Output of a DFT surrogate for real and hypothetical materials (not calculations):

Calculations on HfNi2Si2 on Ge(001) with ML-r²SCAN yield an interface energy per unit area of 1.21 J m⁻².

With ML-r2SCAN+U, we obtain for a single F ↔ Na site swap in monoclinic Na2CrH2F8 [C2/m, monoclinic] (charge: 0) a ΔE for site exchange of a nearby atom pair of 3.12 eV.

With ML-r2SCAN+rVV10, we obtain for BaF2(111) (Fm-3m)/Na2S(111) (Fm-3m), coincidence cell 2 (remark: this method failed a lab check) a work of separation per unit area of 0.36 J m⁻².

With ML-r2SCAN with HSE06 band edges, we obtain for ScGa2/β-Ga2O3(100) (remark: this method failed a lab check) an n-type barrier height of 0.00 eV.

Calculations on a-Al2O3-La2O3-SiO2 (19.8 mol% SiO2 and 18 mol% La2O3, balance Al2O3) with an ML model of a learned potential yield a density (d) of 3.71 g/cc.

With ML-r2SCANh, we obtain for Sc16GeSn7Se8 [I-4] a predicted energy gap of 0.00 eV.

With ML-HSE06, we obtain for Sb incorporated on the Se sublattice (Sb(Se)) in tetragonal CsCuCdSnSe4 [I-4, tetragonal] (remark: further charges may be stable) a (1+/0) CTL above the VBM of 0.30 eV.

Calculations on tetragonal barium silicide (Ba3Si4) [P4_2/mnm, tetragonal] with ML-r²SCAN (remark: without LO-TO splitting) yield a highest optical phonon frequency at Γ of 433 cm-1.

Calculations on In0.3125Ga0.6875Sb/AlAs on GaSb(001) with ML-HSE06 + SOC (remark: this method failed a lab check) yield a conduction band offset E_c(second layer) − E_c(first layer) of -0.06 eV.

Calculations on a-B20C62N18 (density 2.801 g/cm³) with ML-r2SCAN+rVV10 (remark: a learned potential made the glass) yield a tensile modulus of 447 GPa.

Calculations on 1L-MoTe2 supported on Ti2CCl2 with ML-r2SCAN+rVV10 yield a work per unit area to rigidly separate the interface of 0.27 J m⁻².

With ML-HSE06 + SOC, we obtain for In0.5Ga0.5As/Al0.0625Ga0.9375As on GaAs(001) (remark: this method failed a lab check) a conduction band offset E_c(second layer) − E_c(first layer) of 0.38 eV.